Machine-learning estimates, not calculations

Q: What does ML-hybrid DFT (HSE06) give for N on O's site next to Re on Sn's site in rutile SnO2 (P42/mnm)?
A: The E$_{b}$ (energy cost of separating the pair) for $\mathrm{N_{O}}$[0] + $\mathrm{Re_{Sn}}$[+1] → ($\mathrm{N_{O}}$-$\mathrm{Re_{Sn}}$)[+1] is 1.38 eV.

Q: What does ML-estimated hybrid DFT (HSE06) give for the $\mathrm{Li_{Zr}}$-$\mathrm{La_{Zr}}$ associate in monoclinic zirconia (P2$_{1}$/c, no. 14) (remark: shallow levels aren't counted)?
A: The (-2/-4) defect level above the top of the valence band is 2.2 eV.

Task: estimate the estimated hybrid DFT (HSE06) result for Ru migration by the interstitial mechanism in HfO2 (Pca21) (polar orthorhombic, charge +2).
Answer: migration barrier 3.33 eV

Task: estimate the estimated hybrid DFT (HSE06) result for Be on C's site next to interstitial Mn in 4H-SiC (P63mc).
Answer: E$_{b}$ (energy cost of separating the pair) for $\mathrm{Be_{C}}$[-1] + $\mathrm{Mn_{i}}$[+1] → ($\mathrm{Be_{C}}$-$\mathrm{Mn_{i}}$)[0] 2.95 eV

Q: What does ML-predicted hybrid DFT (HSE06) give for the $\mathrm{Y_{Mo}}$-$\mathrm{P_{S}}$ associate in molybdenite (molybdenum disulfide) (P6$_{3}$/mmc, no. 194)?
A: The E$_{b}$ (energy cost of separating the pair) for neutral pair from neutral constituents is 0.44 eV.

Task: estimate the ML-predicted hybrid DFT (HSE06) result for S interstitial migration in θ-alumina (2+ charge state).
Answer: migration barrier 0.8 eV

Q: What does ML-estimated hybrid DFT (HSE06) give for Cd on Hf's site next to Lu on Si's site in HfSiO4 (I41/amd) (remark: shallow levels aren't counted)?
A: The (+2/+1) defect level below the bottom of the conduction band is 7.23 eV.

Task: estimate the ML-estimated hybrid DFT (HSE06) result for the $\mathrm{Vac_{Ga}}$-$\mathrm{Na_{Ga}}$ associate in beta-gallium oxide (C2/m, no. 12) (remark: shallow levels aren't counted).
Answer: donor ionization energy (+1/0) 2.84 eV

Task: estimate the estimated DFT (r2SCAN) result for Fe migration by the interstitial mechanism in ZnO (P63mc) (wurtzite, charge +1).
Answer: migration barrier 0.46 eV

Task: estimate the surrogate hybrid DFT (HSE06) result for the $\mathrm{Vac_{O}}$-$\mathrm{Ni_{La}}$ associate in hexagonal lanthanum oxide (P$\bar{3}$m1, no. 164) (remark: shallow levels aren't counted).
Answer: (-3/-4) defect level above the top of the valence band 5.11 eV

Q: What does surrogate hybrid DFT (HSE06) give for the $\mathrm{Fe_{i}}$-$\mathrm{O_{N}}$ associate in GaN (gallium nitride) (remark: shallow levels aren't counted)?
A: The (+2/+1) defect level above the top of the valence band is 1.93 eV.

Q: What does estimated hybrid DFT (HSE06) give for the $\mathrm{Pt_{Si}}$-$\mathrm{Au_{Si}}$ associate in Si (silicon) (remark: shallow levels aren't counted)?
A: The acceptor ionization energy (0/-1) is 0.57 eV.